ML estimates for known or invented materials (not first-principles results)

ordered Hg₀.₂Cd₀.₈S (R3m), P atom occupying a S lattice site (P_S) | ML-HSE06 (remark: further charges may be stable) | transition level above valence band (+1/0) 0.42 eV
Ta₂Nb₃₁V₂Rh (Pm3̄n) | ML-PBEsol+SOC | phonon-limited resistivity at 300 K 58 μΩ cm
amorphous Ge₁₆Si₃₁S₅₃ | ML-r²SCAN+D3 (remark: a learned potential made the glass) | formation energy -0.38 eV/atom
Rb₃Ga₄As₃O₅F₂₀ (P2₁/c) | ML-r2SCAN | bulk modulus 30.0 GPa
I4mm Pb2ZrTiO6(110) [perovskite (100)] on P63mc CdS(11-20) | ML-r²SCAN+rVV10 with HSE06 band edges | valence offset (film less substrate) -0.39 eV
Hf₃Ni₄Bi₂Sb₂ (I4̄2m) | ML-r²SCAN+rVV10 (remark: without LO-TO splitting) | top optical phonon 235 cm-1
Co₉₂Au₈ glass | ML-r2SCAN (remark: a learned potential made the glass) | formation energy 0.13 eV/atom
Ba₅B₂S₃O₅ (C2) | ML-r²SCAN+rVV10 | bulk modulus 54 GPa
Mo₂S₄(P₂S₇) (Pnma) | ML-r²SCAN+U (remark: without LO-TO splitting) | top optical phonon 651 cm-1
Ca₂₄Ru₅VO₃₆ (P3̄), (0001) slab, from the bulk band edges | ML-HSE06 | ionization energy 4.05 eV
Ag₂HfSe₃ (C2/m), Sc atom occupying an Ag lattice site (Sc_Ag) | ML-r²SCAN with HSE06 band edges (remark: further charges may be stable) | transition level above valence band (+1/0) 1.37 eV
Ba₃CaTiWO₉ (P6₃mc) | ML-r2SCAN | shear modulus 51 GPa
ordered Sn₀.₅Ge₀.₅O (Pmc2₁), T = 300 K | ML-r²SCAN+rVV10 | isotopically pure lattice thermal conductivity 5.6 W/(m K)
Sr₈PtGe₂O₁₄ (C2), (100) slab, from the bulk band edges | ML-r2SCAN | ionization energy 3.83 eV
amorphous SiO2/HfO2 with an oxide layer of Tb | ML-r2SCAN (remark: a learned potential made the glass; this method failed a lab check; the HfO2 is largely crystalline) | threshold shift -0.410 V
cubic germanium telluride (100) on top of cubic antiperovskite Ca₃PN(100) | ML-r²SCAN+rVV10 with HSE06 band edges | valence offset (film less substrate) 0.22 eV
(Na,Sr)Ox-inserted amorphous SiO₂/HfO₂ (inserted cations: 75% Na, 25% Sr) | ML-r2SCAN (remark: a learned potential made the glass; this method failed a lab check; the HfO2 is largely crystalline) | threshold shift -1.528 V
ordered Hf₀.₂₅Zr₀.₇₅Pd₃ (P4/mmm) | ML-r2SCAN | estimated band gap 0.00 eV
Tl₃Gd₂ErTe₆ (C2/m) | ML-r²SCAN+rVV10 | hole mass 0.232 m_e
MoW₂B₄ (Immm) | ML-r2SCAN | energy of formation -0.34 eV/atom
CaAl₂Sb₂O₇ (R32), O vacancy (V_O) | ML-r²SCAN with HSE06 band edges (remark: further charges may be stable) | transition level above valence band (+1/0) 1.69 eV
CoNiP (F-43m) | ML-r2SCAN | estimated band gap 0.00 eV
amorphous As₂₅Sb₂₄Te₂₆Se₂₅ | ML-r²SCAN+rVV10 (remark: a learned potential made the glass) | formation energy -0.01 eV/atom
ScRhZnPt (Pmmm) | ML-r2SCAN | plasma frequency 3.52 eV
TeRuS (P2₁/c) | ML-r2SCAN | mean electron mass 0.79 m_e
gamma-Na₂MoO₄, (111) slab, from the bulk band edges | ML-HSE06 | ionization energy 6.90 eV
crystalline Lu₃Mg deposited on a-HfO₂ | ML-r2SCAN (remark: a learned potential made the glass; this method failed a lab check) | effective work function 3.36 eV
amorphous Si₀.₉₁Al₀.₀₉O₀.₉₇₇N₀.₆₅₂ | ML-r²SCAN+rVV10 (remark: a learned potential made the glass) | density 2.69 g/cm³
InCr5Se8 (F-43m) | ML-r2SCAN (remark: without LO-TO splitting) | top optical phonon 276 cm-1
film of trigonal Rb₂PtC₂(101̄0) on cubic strontium oxide (100) | ML-r²SCAN+rVV10 (remark: this method failed a lab check) | work of separation 0.29 J/m²
amorphous Si₀.₈₆Mg₀.₀₉Y₀.₀₅O₁.₂₃₄N₀.₄₃₄ | ML-r2SCAN (remark: a learned potential made the glass) | estimated gap with tail states 3.68 eV
Y2ZnAl (P4/mmm), neutral Al vacancy, Al-rich | ML-r2SCAN | defect formation energy 1.83 eV